This document contains no calculations or measurements, only machine-learned estimates of what each named method would give. Some random noise has been added.

For reference, the ML-HSE06 binding energy (neutral defects, > 0 is attractive) for a defect pair of Hf on the W site and interstitial Co in 2H-tungsten(IV) selenide is 2.1 eV.
For Fe on Ce's site next to P on O's site in ceria (CeO2) (Fm-3m), ML-HSE06 gives the pairing energy (> 0 is attractive) for neutral defects as 5.0 eV.
For reference, the ML-HSE06 association energy (neutral pair from neutral constituents, > 0 is attractive) for Bi on Zn's site next to Si on Se's site in zinc-blende ZnSe (F-43m) is 3.0 eV.
Modelling N on O's site next to interstitial Na in rutile SnO2 (P42/mnm) with ML-HSE06, one finds that the binding energy (positive if they attract) (between neutral defects) is 1.89 eV.
The ML-HSE06 binding energy (positive if they attract) (between neutral defects) for interstitial O next to interstitial W in zinc-blende GaAs (F-43m) is 1.3 eV.
The ML-HSE06 prediction for the complex binding energy (neutral defects, > 0 is attractive) of the Ti_i-C_As complex in AlAs is about 2.51 eV.
In the case of Cu on Cd's site next to Se on Te's site in zinc-blende CdTe (F-43m), the binding energy (isolated defects minus complex) for neutral pair from neutral constituents from ML-HSE06 is about -0.2 eV.
We consider Mn_Sr–N_i in antiferrodistortive TiSrO3, for which the ML-HSE06 E_b (energy released on pairing) for neutral defects is about 5.1 eV.
The ML-HSE06 E_bind (neutral defects, energy cost of separating the pair) for Sb on As's site next to Sb on B's site in cubic BAs (F-43m) is about 0.2 eV.
Our ML-HSE06 estimate of the complex binding energy (energy released on pairing) for neutral defects for Fe at an interstitial site neighboring an Al substitutional on Ge in rutile GeO2 is 3.3 eV.
The pair binding energy (neutral charge states, negative if unbound) that ML-HSE06 assigns to a single Nb adatom paired with an extra Ta atom on the monolayer at nearest-neighbour distance in ML WSe₂ is about 1.9 eV.
For the neutral binding energy (referenced to the two isolated neutral defects, positive if pairing is favoured) for F occupying one Se site paired with Sn at a site normally held by Mo at nearest-neighbour distance in ML MoSe₂, the ML-HSE06 value is 2.15 eV.
At the ML-HSE06 level, the pairing energy (neutral pair from neutral constituents, isolated defects minus complex) for the (Ni(i) + Vac(Zr)) complex in zirconium orthosilicate (I41/amd, No. 141) is 10.2 eV.
